Estimated by a model fitted to DFT

{"formula": "Sr(001) on Al2O3(100) (β-gallia structure)", "xc": "ML-estimated r2SCAN+rVV10", "remark": "this method failed a lab check: a work of adhesion's change between two substrates", "work of separation [J m⁻²]": 0.42}